Predictions of a model fitted to DFT for possibly hypothetical materials (not simulated directly):

| Formula | Space group | Functional | Heat capacity per unit mass at constant volume and 298 K [kJ/(kg K)] |
|---|---|---|---|
| Na2Ge3O7 | P21/m, No. 11 | ML-r2SCAN | 0.585 |
| Sr2GeSe4 | P21/m, No. 11 | ML-r2SCAN+rVV10 | 0.297 |
| CaMnO2 | Pmmn, No. 59 | ML-r2SCAN+U | 0.663 |
| KPa3Cu2Sb5 | P-3m1, No. 164 | ML-r2SCAN | 0.184 |
| C6H8HgCl2B2 | P21/m, No. 11 | ML-r2SCAN+rVV10 | 0.540 |
| BaPbOS | Cmcm, No. 63 | ML-r2SCAN | 0.238 |
| Ag2CdGeS4 | Pmn21 | ML-r2SCAN | 0.346 |
| TaRu2Pt | P4/mmm | ML-r2SCAN | 0.165 |
| Rh3Y8 | R-3, No. 148 | ML-r2SCAN | 0.262 |
| Ca2PTaO6 | P21/c, No. 14 | ML-r2SCAN | 0.484 |
| Zr4Co6Ni6Ge5Ru9 | P-3m1 | ML-r2SCAN | 0.295 |
| MgB2C2 | Pnnm, No. 58 | ML-r2SCAN | 0.908 |